# Values estimated by a neural network for possibly hypothetical materials

We ran ML-r2SCAN with HSE06 band edges on the point defect B_i in As3B3C6N16O24 in No. 99 (remark: further charges may be stable) and found that its charge-state transition level (0/+) referenced to the VBM is 2.16 eV.
We ran ML-HSE06+SOC on the In0.6875Ga0.3125As0.625Sb0.375/Ga0.875Al0.125Sb interface, coherently strained to (001)-oriented GaSb (remark: this method failed a lab check) and found that its Ec(second layer) - Ec(first layer) is 0.77 eV.
We ran ML-r2SCAN+rVV10 with HSE06 band edges on AgScSe2(10-10) (P-3m1) grown on rubidium telluride (111) (Fm-3m) and found that its Ev(film) - Ev(substrate) is -0.69 eV.
We ran ML-r2SCAN+rVV10 on the (001) face of As2SSr4 in No. 139 (from the bulk band edges) and found that its IP is 3.47 eV.
We ran ML-HSE on Ta on U's site in K2UO4 in I4/mmm (remark: further charges may be stable) and found that its charge-state transition level (-/0) referenced to the VBM is 1.60 eV.
When amorphous In0.6Si0.4Se1.7 in contact with gallium nitride is calculated with ML-r2SCAN with hybrid band edges (remark: a learned potential made the glass; this method failed a lab check), the electron tunneling barrier is 0.76 eV.
We ran ML-r2SCAN+rVV10 on Ag3CsK2Te5Zr in No. 2 and found that its electron effective mass m* is 1.24 mₑ.
When I4/mmm Ba2PbO4(001) on P3221 SiO2(10-11), fit 2 is calculated with ML-r2SCAN+rVV10 with HSE06 band edges, the Ev(film) - Ev(substrate) is 1.83 eV.
When Sr2Ni3Cu5 in Ibam is calculated with ML-r²SCAN, the rigidity modulus is 33.7 GPa.
We ran ML-r2SCAN with HSE06 band edges on the point defect Ni_Sn in Ca6O8Sn in No. 225 (remark: further charges may be stable) and found that its charge-state transition level (-/0) referenced to the VBM is 2.38 eV.
When RuAl on α-Ga2O3(0001) is calculated with ML-r²SCAN, the interfacial energy is -0.24 J m⁻².
When β-Al0.75Ga1.25O3/β-Al0.75In0.25GaO3 on β-Al0.5Ga1.5O3(001) is calculated with an ML model of a dielectric-dependent hybrid+SOC (remark: this method failed a lab check), the Ev(first layer) - Ev(second layer) is -0.05 eV.